At the ML-r²SCAN+rVV10 with HSE06 band edges level, a Mo interstitial (Mo_i) in monoclinic Au1 Cl1 Cs4 H2 (space group #4) (growth conditions giving the lowest defect formation energy) (remark: further charges may be stable) shows a ΔH_f (E_F = E_VBM + E_g/2) of 3.89 eV.

At the ML model of the study of a defect (r²SCAN, against HSE06's band edges, with one trapped carrier's self-interaction removed) level, a H interstitial (H_i) in alpha-La2W2O9 (remark: further charges may be stable) shows a ΔH_f of the defect at E_F = E_VBM + E_g/2 in its most favorable growth limit of -0.32 eV.

At the ML-r²SCAN with HSE06 band edges level, substitutional Al on the Mg site (Al_Mg) in triclinic Mg4 N4 Zr1 (space group #2) (growth conditions giving the lowest defect formation energy) (remark: further charges may be stable) shows a ΔH_f (E_F = E_VBM + E_g/2) of -0.51 eV.

At the ML-r²SCAN with HSE06 band edges level, Sn on Ge's site in Ge7Si9 (space group Pm) (in the growth that favours it most) (remark: further charges may be stable) shows a ΔH_f (E_F = E_VBM + E_g/2) of 0.42 eV.

According to an ML model of the study of a defect (r²SCAN, against HSE06's band edges, with one trapped carrier's self-interaction removed), an O vacancy defect (Vac_O) in orthorhombic As1 Nb1 O5 (space group #62) (remark: further charges may be stable) has a ΔH_f of the defect at E_F = E_VBM + E_g/2 in its most favorable growth limit of 0.24 eV.

At the ML-r²SCAN with HSE06 band edges level, Zr on Y's site in CaY4Si5O17 (space group P21/m) (in the growth that favours it most) (remark: further charges may be stable) shows a ΔH_f (E_F = E_VBM + E_g/2) of -0.52 eV.

At the ML model of the study of a defect (r²SCAN, against HSE06's band edges) level, substitutional In on the Cd site (In_Cd) in orthorhombic copper cadmium germanium sulfide (Cu2CdGeS4) (space group #31) (remark: further charges may be stable) shows a ΔH_f of the defect at E_F = E_VBM + E_g/2 in its most favorable growth limit of 0.44 eV.

According to ML-r²SCAN with HSE06 band edges, Si on B's site in Mg3(BO3)P (space group P63/mmc) (in the growth that favours it most) (remark: further charges may be stable) has a ΔH_f (E_F = E_VBM + E_g/2) of 2.64 eV.

According to an ML model of the study of a defect (r²SCAN+rVV10, against HSE06's band edges), a H interstitial (H_i) in cubic Mg3 N1 Sb1 (space group #221) (remark: further charges may be stable) has a ΔH_f of the defect at E_F = E_VBM + E_g/2 in its most favorable growth limit of 1.49 eV.

According to an ML model of the study of a defect (r²SCAN, against HSE06's band edges, with one trapped carrier's self-interaction removed), a Zn interstitial (Zn_i) in trigonal Ga3 O14 Sb1 Si2 Sr3 (space group #150) (remark: further charges may be stable) has a ΔH_f of the defect at E_F = E_VBM + E_g/2 in its most favorable growth limit of 1.73 eV.

At the ML-r²SCAN+rVV10 with HSE06 band edges level, a H interstitial (H_i) in trigonal C1 F2 La2 (space group #164) (growth conditions giving the lowest defect formation energy) (remark: further charges may be stable) shows a ΔH_f (E_F = E_VBM + E_g/2) of 0.12 eV.

At the ML model of the study of a defect (r²SCAN+rVV10, against HSE06's band edges) level, a Cl self-interstitial (Cl_i) in tetragonal Cl3 F2 Rb3 Tl2 (space group #139) (remark: further charges may be stable) shows a ΔH_f of the defect at E_F = E_VBM + E_g/2 in its most favorable growth limit of 0.57 eV.

According to an ML model of the study of a defect (r²SCAN+rVV10, against HSE06's band edges), a Cu interstitial (Cu_i) in tetragonal Cd2 Hg2 Mg1 Se5 (space group #119) (remark: further charges may be stable) has a ΔH_f of the defect at E_F = E_VBM + E_g/2 in its most favorable growth limit of 0.36 eV.

At the ML-r²SCAN with HSE06 band edges level, an O vacancy defect (Vac_O) in triclinic O14 Pb5 Ti5 (space group #1) (growth conditions giving the lowest defect formation energy) (remark: further charges may be stable) shows a ΔH_f (E_F = E_VBM + E_g/2) of 2.01 eV.

According to ML-r²SCAN+rVV10 with HSE06 band edges, substitutional La on the Ag site (La_Ag) in orthorhombic Ag2 Ca1 Se4 Si1 (space group #23) (growth conditions giving the lowest defect formation energy) (remark: further charges may be stable) has a ΔH_f (E_F = E_VBM + E_g/2) of 2.43 eV.

According to ML-r²SCAN with HSE06 band edges, an O self-interstitial (O_i) in monoclinic potassium arsenite (KAsO2) (space group #9) (growth conditions giving the lowest defect formation energy) (remark: further charges may be stable) has a ΔH_f (E_F = E_VBM + E_g/2) of 1.12 eV.

At the ML model of the study of a defect (r²SCAN, against HSE06's band edges) level, an Al interstitial (Al_i) in tetragonal cadmium silicon arsenide (CdSiAs2) (space group #122) (remark: further charges may be stable) shows a ΔH_f of the defect at E_F = E_VBM + E_g/2 in its most favorable growth limit of 3.42 eV.

According to ML-r²SCAN with HSE06 band edges, substitutional N on the O site (N_O) in trigonal B1 Br1 O3 Pb2 (space group #150) (growth conditions giving the lowest defect formation energy) (remark: further charges may be stable) has a ΔH_f (E_F = E_VBM + E_g/2) of 2.22 eV.

At the ML-r²SCAN with HSE06 band edges level, substitutional Al on the Si site (Al_Si) in cubic P4 Si3 (space group #214) (growth conditions giving the lowest defect formation energy) (remark: further charges may be stable) shows a ΔH_f (E_F = E_VBM + E_g/2) of 0.78 eV.

At the ML model of the study of a defect (r²SCAN, against HSE06's band edges) level, interstitial Ga in CaGeO3 (space group R-3) (remark: further charges may be stable) shows a ΔH_f of the defect at E_F = E_VBM + E_g/2 in its most favorable growth limit of 2.49 eV.

At the ML model of the study of a defect (r²SCAN, against HSE06's band edges) level, substitutional Mg on the Cu site (Mg_Cu) in tetragonal Cs1 Cu1 S3 Sn1 (space group #124) (remark: further charges may be stable) shows a ΔH_f of the defect at E_F = E_VBM + E_g/2 in its most favorable growth limit of 0.76 eV.

According to ML-r²SCAN with HSE06 band edges, substitutional Zr on the Lu site (Zr_Lu) in orthorhombic Ga1 Lu1 O5 Sr2 (space group #46) (growth conditions giving the lowest defect formation energy) (remark: further charges may be stable) has a ΔH_f (E_F = E_VBM + E_g/2) of -0.47 eV.

According to an ML model of the study of a defect (r²SCAN, against HSE06's band edges), a H interstitial (H_i) in cubic As7 I1 Sr2 (space group #198) (remark: further charges may be stable) has a ΔH_f of the defect at E_F = E_VBM + E_g/2 in its most favorable growth limit of 1.50 eV.

According to ML-r²SCAN+rVV10 with HSE06 band edges, substitutional Mn on the Ni site (Mn_Ni) in orthorhombic La2 Ni1 S5 Zn1 (space group #36) (growth conditions giving the lowest defect formation energy) (remark: further charges may be stable) has a ΔH_f (E_F = E_VBM + E_g/2) of -0.02 eV.